Estimated by a model fitted to DFT

| compound | method | remark | ideal work of separation [J m⁻²] |
|---|---|---|---|
| ScNbO4(110)/KrF2(101) stack | surrogate r2SCAN+rVV10 | - | 0.72 |
| V(111)/YbHg(110) stack | surrogate r2SCAN+rVV10 | - | 2.65 |
| Pt(110)/AgInSe2(101) stack | surrogate r2SCAN+rVV10 | this method failed a lab check: work of separation | 2.23 |
| MgSiAs2(001)/KTaO3(110) stack | surrogate r2SCAN+rVV10 | - | 1.36 |
| C2/m Pt3Si(110) on Fm-3m Li2O(111) | surrogate r2SCAN+rVV10 | this method failed a lab check: work of separation | 1.24 |
| Y2C3(100)/monoclinic Ga2O3(100) stack | surrogate r2SCAN+rVV10 | this method failed a lab check: work of separation | 1.39 |
| YNi2(110)/Ti3Se4(10-10) stack | surrogate r2SCAN+rVV10 | - | 2.08 |
| Pnnm PtGe2(010) on I4/m CsAgO(110) | surrogate r2SCAN+rVV10 | this method failed a lab check: work of separation | 0.54 |
| MgAl2O4(100)/CaHI(001) stack | surrogate r2SCAN+rVV10 | - | 0.4 |
| P-31m Ta2N(10-10) on F-43m BN(100) | surrogate r2SCAN+rVV10 | this method failed a lab check: work of separation | 4.75 |
| MgGeO3(110)/Ga4GeO8(20-1) stack | surrogate r2SCAN+rVV10 | - | 0.81 |
| Pt3Si(11-1)/Pt3Ge(101) stack | surrogate r2SCAN+rVV10 | - | 3.54 |
| Mg4Nb2O9(0001)/RbLaSe2(0001) stack | surrogate r2SCAN+rVV10 | - | 0.65 |
| P-6m2 TaN(10-11) on P-43m Cu3VSe4(110) | surrogate r2SCAN+rVV10 | this method failed a lab check: work of separation | 2.12 |
| FeRh(100)/IrAs3(100) stack | surrogate r2SCAN+rVV10 | this method failed a lab check: work of separation | 3.41 |
| cubic GaN(110)/SrMg2As2(10-11) stack | surrogate r2SCAN+rVV10 | - | 0.99 |
| InF3(0001)/MgPdF6(0001) stack | surrogate r2SCAN+rVV10 | - | 0.77 |
| Pm-3m YPd3(110) on Pm-3m YbHg(100) | surrogate r2SCAN+rVV10 | - | 3.18 |
| HfRu(100)/PbS(100) stack | surrogate r2SCAN+rVV10 | this method failed a lab check: work of separation | 2.63 |
| Pm-3n V3Sn(100) on P63/mmc CaIn2P2(0001) | surrogate r2SCAN+rVV10 | this method failed a lab check: work of separation | 2.5 |
| Pm-3m Fe4N(100) on Pm-3m NbRh3(110) | surrogate r2SCAN+rVV10 | - | 4.58 |
| Cmcm La3TaO7(001) on F-43m GaN(110) | surrogate r2SCAN+rVV10 | - | 1.57 |
| Ti3Al(0001)/NaBr(100) stack | surrogate r2SCAN+rVV10 | this method failed a lab check: work of separation | 0.58 |
| Pm-3m LaMg(100) on Fm-3m Pt(100) | surrogate r2SCAN+rVV10 | - | 4.78 |
| TiB2(10-11)/CdSnAs2(110) stack | surrogate r2SCAN+rVV10 | this method failed a lab check: work of separation | 1.73 |
| PdTe2(0001)/Ti2AlC(0001) stack | surrogate r2SCAN+rVV10 | - | 3.12 |
| monoclinic MoO2(010)/LaZn5(0001) stack | surrogate r2SCAN+rVV10 | - | 1.94 |
| Rh(001)/W2B(101) | surrogate r2SCAN+rVV10 | this method has passed no lab check, and failed one on pairs that react | 6 |
| C2/m NbAs2(001) on Fm-3m Co2FeAl(110) | surrogate r2SCAN+rVV10 | - | 3.45 |
| IrGe(001)/Co3O4(100) stack | surrogate r2SCAN+rVV10 | this method failed a lab check: work of separation | 2.68 |
| CaCN2(01-12)/Ca3GeO(121) stack | surrogate r2SCAN+rVV10 | - | 0.89 |
| NiSi2(110)/Ta2AlC(0001) stack | surrogate r2SCAN+rVV10 | - | 4.33 |